formula  space group  method  remark  result
FrNa2TaSe4  I-42m, #121  ML-r2SCAN and r2SCAN+rVV10  -  ε(0) 6.6
GaSb/Hg0.3125Zn0.4375Cd0.125Mg0.125Te on GaSb(001)  -  ML-HSE06 + SOC  this method failed a lab check  conduction-band offset (Hg0.3125Zn0.4375Cd0.125Mg0.125Te minus GaSb) 0.03 eV